Predictions of a model fitted to DFT for real and hypothetical materials (not simulated directly):

Calculations on amorphous Ta0.9Dy0.1O2.4 on top of 4H-SiC with ML-r2SCAN with hybrid band edges (remark: a learned potential made the glass; this method failed a lab check; 4f levels left out) yield a conduction band offset ΔEc (positive if lower in 4H-SiC) of 0.34 eV.
Calculations on amorphous Lu0.8Ba0.2O1.4 on top of GaN with ML-r2SCAN with hybrid band edges (remark: a learned potential made the glass; this method failed a lab check) yield a conduction band offset ΔEc (positive if lower in GaN) of 1.45 eV.
With ML-r2SCAN with hybrid band edges, we obtain for amorphous Si0.7Mg0.3O1.7 on top of Si (remark: a learned potential made the glass; this method failed a lab check) a conduction band offset ΔEc (positive if lower in Si) of 2.50 eV.
Calculations on amorphous P0.7Ca0.3O2.05 on GaN with ML-r2SCAN with hybrid band edges (remark: a learned potential made the glass; this method failed a lab check) yield a conduction band offset ΔEc (positive if lower in GaN) of 4.25 eV.
With ML-r2SCAN with hybrid band edges, we obtain for amorphous Si0.6Sn0.4O2 on 4H-SiC (remark: a learned potential made the glass; this method failed a lab check) a conduction band offset ΔEc (positive if lower in 4H-SiC) of -0.07 eV.
With ML-r2SCAN with hybrid band edges, we obtain for amorphous Si0.8Ge0.2O1.71N0.19 on top of GaN (remark: a learned potential made the glass; this method failed a lab check) a conduction band offset ΔEc (positive if lower in GaN) of 2.94 eV.
With ML-r2SCAN with hybrid band edges, we obtain for amorphous Sm0.7B0.3O1.5 on top of GaN (remark: a learned potential made the glass; this method failed a lab check; 4f levels left out) a conduction band offset ΔEc (positive if lower in GaN) of 1.99 eV.
Calculations on amorphous Pr0.6Al0.4O1.5 on top of InP with ML-r2SCAN with hybrid band edges (remark: a learned potential made the glass; this method failed a lab check; 4f levels left out) yield a conduction band offset ΔEc (positive if lower in InP) of 2.64 eV.
Calculations on amorphous SrO on top of 4H-SiC with ML-r2SCAN with hybrid band edges (remark: a learned potential made the glass; this method failed a lab check) yield a conduction band offset ΔEc (positive if lower in 4H-SiC) of -0.78 eV.
Calculations on amorphous Sc0.6Y0.4N1.5 on top of GaN with ML-r2SCAN with hybrid band edges (remark: a learned potential made the glass; this method failed a lab check) yield a conduction band offset ΔEc (positive if lower in GaN) of 0.18 eV.
Calculations on amorphous BaSiO3 on top of GaN with ML-r2SCAN with hybrid band edges (remark: a learned potential made the glass; this method failed a lab check) yield a conduction band offset ΔEc (positive if lower in GaN) of 2.32 eV.
With ML-r2SCAN with hybrid band edges, we obtain for amorphous Zr0.7P0.3O1.31N0.56 on top of single-layer MoSe2 (remark: a learned potential made the glass; this method failed a lab check) a conduction band offset ΔEc (positive if lower in MoSe2) of 1.22 eV.
With ML-r2SCAN with hybrid band edges, we obtain for amorphous Sc0.8Al0.2O1.5 on top of single-layer WS2 (remark: a learned potential made the glass; this method failed a lab check) a conduction band offset ΔEc (positive if lower in WS2) of 2.37 eV.
Calculations on amorphous Hf0.8Sr0.2O1.54N0.17 on top of 4H-SiC with ML-r2SCAN with hybrid band edges (remark: a learned potential made the glass; this method failed a lab check) yield a conduction band offset ΔEc (positive if lower in 4H-SiC) of 0.61 eV.
Calculations on amorphous Nb0.6Sc0.4O1.8Zr0.2 on top of 4H-SiC with ML-r2SCAN with hybrid band edges (remark: a learned potential made the glass; this method failed a lab check) yield a conduction band offset ΔEc (positive if lower in 4H-SiC) of -0.37 eV.
With ML-r2SCAN with hybrid band edges, we obtain for amorphous LuTaO4 on monolayer WSe2 (remark: a learned potential made the glass; this method failed a lab check) a conduction band offset ΔEc (positive if lower in WSe2) of 1.27 eV.
With ML-r2SCAN with hybrid band edges, we obtain for amorphous Ti0.7Sc0.3O1.85 on top of GaAs (remark: a learned potential made the glass; this method failed a lab check) a conduction band offset ΔEc (positive if lower in GaAs) of 0.82 eV.
With ML-r2SCAN with hybrid band edges, we obtain for amorphous HfTiO4 on top of single-layer WSe2 (remark: a learned potential made the glass; this method failed a lab check) a conduction band offset ΔEc (positive if lower in WSe2) of 0.34 eV.
With ML-r2SCAN with hybrid band edges, we obtain for amorphous Y2Mg2O5 on top of GaN (remark: a learned potential made the glass; this method failed a lab check) a conduction band offset ΔEc (positive if lower in GaN) of 1.17 eV.
Calculations on amorphous Lu0.6Hf0.4O1.24N0.31 on top of InP with ML-r2SCAN with hybrid band edges (remark: a learned potential made the glass; this method failed a lab check) yield a conduction band offset ΔEc (positive if lower in InP) of 2.24 eV.
With ML-r2SCAN with hybrid band edges, we obtain for amorphous Hf0.5Al0.5O1.5N0.17 on top of GaAs (remark: a learned potential made the glass; this method failed a lab check) a conduction band offset ΔEc (positive if lower in GaAs) of 2.06 eV.
Calculations on amorphous Zr0.6Ge0.4O2 on top of GaN with ML-r2SCAN with hybrid band edges (remark: a learned potential made the glass; this method failed a lab check) yield a conduction band offset ΔEc (positive if lower in GaN) of 1.58 eV.
With ML-r2SCAN with hybrid band edges, we obtain for amorphous Al0.7Hf0.3O0.37N0.86 on top of GaN (remark: a learned potential made the glass; this method failed a lab check) a conduction band offset ΔEc (positive if lower in GaN) of 1.07 eV.
With ML-r2SCAN with hybrid band edges, we obtain for amorphous Sr0.7Si0.3O1.11N0.12 on top of InP (remark: a learned potential made the glass; this method failed a lab check) a conduction band offset ΔEc (positive if lower in InP) of 2.26 eV.